Output of a DFT surrogate for possibly hypothetical materials (not calculations):

We ran ML-r²SCAN on the copper–hafnium anti-site defect pair in HfCu2 (No. 63) (charge: 0) and found that its formation energy of a pair of neighbouring anti-site defects is 1.89 eV.
We ran ML-r2SCAN+rVV10 on Sb and La on each other's sites in La6Sb2PS3 (C2/m) (charge: 0) and found that its formation energy of a pair of neighbouring anti-site defects is 6.97 eV.